Estimated by a model fitted to DFT

With surrogate r2SCAN+rVV10, we obtain for F-43m ZnTe (111)A with a P-6m2 WC (10-11) overlayer (remark: this method failed a lab check: work of separation) a W_sep of 1.73 J m-2.
Calculations on P6_3/mmc Hf3Al3C5 (0001) with a Pm-3m PdCu3 (111) overlayer with surrogate r2SCAN+rVV10 yield a W_sep of 3.53 J m-2.